Machine-learning estimates, not calculations

## 3C-SiC, Cl-for-C substitution adjacent to Li in an interstitial position
surrogate HSE06 results
binding energy (positive if they attract) (Cl_C(+1) + Li_i(+1) + 2 e⁻ → Cl_C–Li_i(0)): 0.38 eV

## rhombohedral LaAlO3 (R-3c), As-for-La substitution adjacent to a F-for-O substitution
ML-estimated HSE06 results
binding energy (positive if they attract) (Fermi level at the conduction band's bottom): 0.97 eV

## theta-Al2O3 (C2/m), Cr in an interstitial position adjacent to Cu in an interstitial position
ML-estimated HSE06 results
binding energy (positive if they attract) (Cr_i(0) + Cu_i(0) → Cr_i–Cu_i(0)): 1.31 eV

## 2H-WSe2 (P63/mmc), Sn on W's site next to a vacancy of W
estimated HSE06 results
binding energy (positive if they attract) (between neutral defects): 0.87 eV

## β-Si3N4, Ta hopping between interstitial positions, net charge 0
estimated r²SCAN results
migration barrier: 1.05 eV

## monoclinic HfO2, Cu-for-Hf substitution adjacent to H in an interstitial position
surrogate HSE06 results
binding energy (positive if they attract) (Cu_Hf(-2) + H_i(+1) → Cu_Hf–H_i(-1)): 1.33 eV

## β-Ga2O3, Bi hopping between interstitial positions, singly positive
ML-estimated HSE06 results
migration barrier: 0.93 eV

## Ca1 F2 (Fm-3m), F antisite on the Ca site adjacent to a Si-for-F substitution
ML-predicted HSE06 results
remark: shallow levels aren't counted
transition level above valence band (+2/+1): 4.6 eV

## Al1 N1, Ge-for-Al substitution adjacent to Co in an interstitial position
estimated HSE06 results
remark: shallow levels aren't counted
transition level above valence band (+3/+2): 0.95 eV

## Ga1 In1 O4 Zn1 (P2/m), Y-for-Zn substitution adjacent to a Zn antisite on the Ga site, long-range-ordered alloy
ML-estimated HSE06 results
binding energy (positive if they attract) (between neutral defects): 2.81 eV

## bixbyite In2O3 (Ia-3), P on O's site next to interstitial H
estimated HSE06 results
binding energy (positive if they attract) (P_O(+1) + H_i(+1) → P_O–H_i(+2)): 0.15 eV

## Si, substitutional As adjacent to Na in an interstitial position
surrogate HSE06 results
binding energy (positive if they attract) (Fermi level at the valence band's top): -0.46 eV